Machine-learning estimates for real and hypothetical materials

[ML-DFT-r2SCAN] Sc3Pt2Pd in P4/mmm: total solar absorptance of an opaque surface = 35.3 %
[ML-DFT-r2SCAN] hexagonal CuPdSn in P63mc: total solar absorptance of an opaque surface = 31.1 %
[ML-DFT-r2SCAN] monoclinic SrCaMgCu2Si in Cm: total solar absorptance of an opaque surface = 42.7 %
[ML-DFT-r2SCAN] rhombohedral MgCo3Ni6Se16 in R3m: total solar absorptance of an opaque surface = 47.0 %
[ML-DFT-r2SCAN] tetragonal Sc2Cu3TeGa4 in P-4m2: total solar absorptance of an opaque surface = 40.7 %
[ML-DFT-r2SCAN] tetragonal YNi2As2 in P-42m: total solar absorptance of an opaque surface = 44.9 %
[ML-DFT-r2SCAN] orthorhombic Zr3Ta5Co6GePt in Fmmm: total solar absorptance of an opaque surface = 40.6 %
[ML-r²SCAN+rVV10] tetragonal Ag2AlGeTe4 in I-42m: total solar absorptance of an opaque surface = 70.2 %
[ML-DFT-r2SCAN] tetragonal Hf2TiCu in P4/mmm: total solar absorptance of an opaque surface = 38.6 %
[ML-DFT-r2SCAN] Ca2Pt2Sn2B in C2/m: total solar absorptance of an opaque surface = 48.2 %
[ML-DFT-r2SCAN] cubic MgRhIrSb in F-43m: total solar absorptance of an opaque surface = 48.3 %
[ML-DFT-r2SCAN] tetragonal ZrPd6Zn in P4/mmm: total solar absorptance of an opaque surface = 41.6 %
[ML-DFT-r2SCAN] tetragonal Sr4PdCu3 in P4/mmm: total solar absorptance of an opaque surface = 41.5 %
[ML-DFT-r2SCAN] cubic Mo2HfAl in Fm-3m: total solar absorptance of an opaque surface = 40.4 %
[ML-DFT-r2SCAN] orthorhombic Mg3Pt2Au in Cmmm: total solar absorptance of an opaque surface = 24.8 %
[ML-DFT-r2SCAN] hexagonal Nb3Ti2In3 in P-62m: total solar absorptance of an opaque surface = 42.6 %